| Crystal | Space group | Functional | Bulk-to-shear modulus ratio |
|---|---|---|---|
| monoclinic Sr2Ti2Cu3 | C2/m | ML-DFT (r2SCAN) | 2.22 |
| tetragonal Mo5C3 | I4/mcm | ML-DFT (r2SCAN) | 2.10 |
| hexagonal La6SiSn2 | P-62m | ML-DFT (r2SCAN) | 2.02 |
| CaCuTi(AsO4)3 | R3c | ML-DFT (r2SCAN) | 2.21 |
| monoclinic C6H2Cl3OSi | C2/c | ML-r2SCAN+rVV10 | 2.14 |
| orthorhombic Ca3MgAl | Cmcm | ML-DFT (r2SCAN) | 1.44 |
| orthorhombic YIrGa6 | Pmmm | ML-DFT (r2SCAN) | 2.56 |
| In2Co2AsN | Pmn21 | ML-DFT (r2SCAN) | 2.31 |
| Co4GaPt | I422 | ML-DFT (r2SCAN) | 2.97 |
| BaSnGe3O9 | P-6c2 | ML-DFT (r2SCAN) | 2.40 |
| RbSnF5 | P-1 | ML-DFT (r2SCAN) | 1.81 |
| Ca3LaZn2W2O12 | P1 | ML-r2SCAN+U | 2.47 |
| monoclinic Y6Ge2Se3O | C2/m | ML-r2SCAN+rVV10 | 1.55 |
| monoclinic GaPO3 | P2_1/c | ML-DFT (r2SCAN) | 1.28 |
| tetragonal Te5GaSi2 | I4/mcm | ML-DFT (r2SCAN) | 1.65 |
| tetragonal La2Zn3Ge3Pd10Pt4 | P-4m2 | ML-DFT (r2SCAN) | 3.48 |